{"formula": "U5Au6Sb", "sg": "Cmmm", "xc": "ML-r²SCAN", "unscreened plasma frequency [eV]": 2.21}
{"formula": "PdNiZr₂", "sg": "Amm2, No. 38", "xc": "ML-r²SCAN", "unscreened plasma frequency [eV]": 3.58}
{"formula": "Sn₅Ga₃Mn₆Mg₂", "sg": "I4/m, No. 87", "xc": "ML-r²SCAN", "unscreened plasma frequency [eV]": 2.72}
{"formula": "CuPdS₄", "sg": "P2/m, No. 10", "xc": "ML-r²SCAN", "unscreened plasma frequency [eV]": 3.45}
{"formula": "Y5Co6Bi", "sg": "P6/mmm", "xc": "ML-r²SCAN", "unscreened plasma frequency [eV]": 2.01}
{"formula": "Zn₅ScLa₆", "sg": "Cmmm, No. 65", "xc": "ML-r²SCAN", "unscreened plasma frequency [eV]": 2.64}
{"formula": "Ti₂Mn₂AlSiNi", "sg": "Fm3̄m, No. 225", "xc": "ML-r²SCAN", "unscreened plasma frequency [eV]": 2.03}
{"formula": "Al₂Sr", "sg": "Fd3̄m, No. 227", "xc": "ML-r²SCAN", "unscreened plasma frequency [eV]": 5.55}
{"formula": "Pb₅Nb₉S₁₉", "sg": "I4/mcm, No. 140", "xc": "ML-r2SCAN, from the Fermi surface", "average plasma frequency [eV]": 1.28}
{"formula": "Au3Ni2Si4", "sg": "C2/m", "xc": "ML-r²SCAN", "unscreened plasma frequency [eV]": 4.80}
{"formula": "Ir₂ZnHf₂", "sg": "C2/m, No. 12", "xc": "ML-r²SCAN", "unscreened plasma frequency [eV]": 3.57}
{"formula": "Hf₁₁Sb₄Ir₂W₇", "sg": "Cm, No. 8", "xc": "an ML model of the bands' velocities (r2SCAN, with PBEsol's spin-orbit correction)", "r2SCAN plasma frequency [eV]": 2.22}